Machine-learning estimates, not calculations

NdGa2(0001) (P6/mmm) on Nb5Te4(110) (I4/m) was studied in ML-r2SCAN+rVV10, where its W_sep equals 1.6 J m-2. Bi(0001) (R-3m) on Ge(100) (Fd-3m) was studied in ML-r2SCAN+rVV10 (remark: this method failed a lab check: work of separation), where its W_sep equals 0.74 J m-2. Within ML-r2SCAN+rVV10, Cmcm YGe3(010) on P63/mmc MnSb(10-10) is found to have a W_sep of 1.78 J m-2. Within ML-r2SCAN+rVV10, Cr5B3(112) (I4/mcm) on Sr3As4(010) (Fdd2) (remark: this method failed a lab check: work of separation) is found to have a W_sep of 2.44 J m-2.